Estimated by a model fitted to DFT

Compound & Symmetry & System & Method & Result \\
\hline
LiTaO3 & R3c & Pt in interstitial configuration, q = +2, rhombohedral & ML-r2SCAN & long-range migration barrier 2.22 eV \\
zinc-blende GaAs & F-43m & Cu on Ga's site next to Re on Ga's site & ML-predicted HSE06 & association energy for Cu_Ga(-1) + Re_Ga(+1) → Cu_Ga–Re_Ga(0) 0.85 eV \\